These calculated values have been blurred a little, so none is exact.

Question: For Y on Si(001) (remark: this method failed a lab check: a barrier's change between two contacts on one III–V crystal; this method failed a lab check: a barrier's change between two nitrides or other such compounds on Si or Ge), what is the hole barrier in approximate r2SCAN with HSE06 band edges? Answer: 0.67 eV.
This section concerns cubic LaH₂(110) on top of tetragonal BaSrTi₂O₆(100) [perovskite (110)] (remark: this method failed a lab check: a barrier's change between two metals on one substrate), whose electron barrier in approximate r2SCAN+rVV10 with HSE06 band edges is -0.16 eV.
Within approximate r2SCAN, the migration barrier (along [0 0 1]) for Hfᵢ migration in germania (P3₁21, α-quartz, doubly positive) (remark: The program warned of excitonic_instability at the lowest form or on the highest hop, so an electronic state may not be the lowest; At the highest saddle the closed shell isn't the lowest electronic state) comes to 2.98 eV.
Next is Cd on Ga's site next to a vacancy of Ga in zinc-blende GaP (F-43m) (remark: Cd_Ga–v_Ga(0) can rearrange into a lower defect; the host may rearrange around Cd_Ga–v_Ga(0); Cd_Ga–v_Ga can rearrange into a lower defect), where approximate HSE06 puts the metastable transition level above valence band (0/-1) at 1.4 eV.
This section concerns the Mn–vacancy pair moving on the Ta sublattice in tantalum (Im3̄m, bcc), whose solute-vacancy binding energy (positive if they attract) in approximate r2SCAN is 0.2 eV.
For crystalline AlIr on amorphous HfO2 (remark: a learned potential made the glass), we find the approximate r2SCAN unrelaxed work of separation to be about 3.28 J/m².
With exchange and correlation described by approximate r2SCAN, the migration barrier (within the (0 0 1) plane) for Cl migration by the interstitial mechanism in SiC (P63mc, 4H, charge +1) is about 2.0 eV.
If approximate r2SCAN is used for an interfacial S_Ge or S_Si defect in the Si₀.₇₅Ge₀.₂₅/Si(001) heterostructure (1.69·10¹⁴ at./cm²) (remark: the alloy is an ordered stand-in), the resulting partition energy (inside Si0.75Ge0.25 less inside Si) is -0.03 eV.
Our approximate r2SCAN+rVV10 with HSE06 band edges estimate of the conduction offset (film less substrate) for P-3m1 La2O3(0001) on F-43m ZnS(111)A is about 0.3 eV.
Checked the approximate PBE0 transition level above valence band (0/-2) for the Si_Y–Ge_Y center in cubic yttria and got about 5.2 eV.
The binding energy (positive if they attract) (between neutral defects) obtained with approximate HSE06 for the Si_Zr–La_Zr center in baddeleyite (zirconium dioxide) is about 1.02 eV.
For P6/mmm Li3N(10-10) on P-1 Nb2Se9(010), we find the approximate r2SCAN+rVV10 with HSE06 band edges conduction offset (film less substrate) to be 0.1 eV.
Note on substitutional S on Si site 1 (3 Ti, 2 Ge and 1 Si neighbors) in plane 1 of the amorphous Ti₀.₅₀(Si,Ge)0.50/Si₀.₅Ge₀.₅ interface (sample 6): segregation energy from the bulk with approximate r2SCAN (VASP, relaxed) is -3.20 eV.
Result for P63/mmc CuScO2(11-20) on Fd-3m Ge(100), approximate r2SCAN+rVV10 with HSE06 band edges level, valence offset (film less substrate): -2.02 eV.
Using approximate HSE06, we find that the binding energy (positive if they attract) (Sr_La(-1) + v_Al(+1) → Sr_La–v_Al(0)) for the V_Al–Sr_La center in rhombohedral LAO (R3̄c) (remark: the host may rearrange around Sr_La–v_Al(0); the host may rearrange around v_Al(+1)) is 1.09 eV.
Modelling the V_Se–Cl_Se center in 2H-tungsten diselenide with approximate HSE06, one finds that the transition level above valence band (0/-1) is 1.44 eV.
With approximate r2SCAN, the lowest energy found relative to the nearest pair (charge 0, 4.77 Å apart) for Al on Hf's site next to F on O's site in HfZrO4 (Pc, an ordered alloy) is about 0.29 eV.
Approximate HSE06+SOC puts the electron barrier from the first layer into the second for AlGaSb (Al fraction 0.6875)/AlGaSb (Al fraction 0.0625) on In₀.₀₆₂₅Ga₀.₉₃₇₅Sb(001) at about -0.71 eV.
